amorphous Zr41Ir27Ta32 by ML-r2SCAN (remark: a learned potential made the glass) -> density 12.71 g/cm3
In2Ge2O7(010)/CdAs2O6(10-10) heterojunction by ML-r²SCAN+rVV10 with HSE06 band edges -> VBM of In2Ge2O7 relative to CdAs2O6 0.93 eV
silver tantalate in No. 62, (101)-oriented surface by ML-r2SCAN -> IP 5.94 eV
CaNa2Ge4B14N14 in No. 9 by ML-r2SCAN -> estimated band gap E_g 1.40 eV
Ba6BiFeB6O18 in No. 148, at T = 300 K by ML-r²SCAN+U -> monoisotopic lattice thermal conductivity 1.46 W m-1 K-1
WC(10-11)/orthorhombic WO3(100) contact by ML-r²SCAN+rVV10 with HSE06 band edges (remark: this method failed a lab check) -> Φ_Bn -0.17 eV
AgBi2RuO6 in C2/c, Ag vacancy by ML-r²SCAN with HSE06 band edges (remark: further charges may be stable) -> E(+/0) - E_VBM 0.38 eV
NiCo6Ga12Al4Mg3 in No. 6 by ML-HSE06 -> estimated band gap E_g 0.00 eV
non-crystalline Ge46Se30S15Te9 by ML-r2SCAN (remark: a learned potential made the glass) -> static dielectric constant ε_0 19.2
Mg3GeN2 in No. 194, (0001)-oriented surface by ML-r2SCAN -> ΔE_F* (r2SCAN) -2.65 eV
a-W59Ta25Al16 by ML-r2SCAN (remark: a learned potential made the glass) -> density 15.70 g/cm3
Ca2Cu4AsSb3 in P-4m2 by ML-HSE06 -> estimated band gap E_g 0.00 eV
GeTi3O7 in No. 11, (100)-oriented surface by ML-r²SCAN+rVV10 -> IP 6.31 eV
monolayer BiOI on CuZn(110) by ML-r²SCAN+rVV10 with HSE06 band edges (remark: this method failed a lab check) -> Φ_Bn -0.32 eV
non-crystalline Sb42Se39As19 by ML-r²SCAN+rVV10 (remark: a learned potential made the glass) -> density 5.37 g/cm3
AcScO2S in P4mm, interstitial O by ML-HSE06 (remark: further charges may be stable) -> E(+/0) - E_VBM 0.36 eV